Estimates for ideal, clean interfaces

## Re (0001)/WC-terminated W2C (110)
ML-estimated r²SCAN+rVV10 results
remark: this method has passed no lab check, and failed one on pairs that react
work of separation W_sep: 5 J m⁻²

## P42/mnm MgF2(101) on Pmn21 Cu3AsS4(010)
ML-estimated r²SCAN+rVV10 results
work of separation W_sep: 0.26 J m⁻²

## BaNb4O6 (001) (P4/mmm) on top of TiSb2 (110) (I4/mcm)
ML-estimated r²SCAN+rVV10 results
work of separation W_sep: 1.08 J m⁻²

## TiP2S6 (100) (Fdd2) on top of ZnAl2Se4 (100) (I-4)
ML-estimated r²SCAN+rVV10 results
work of separation W_sep: 0.34 J m⁻²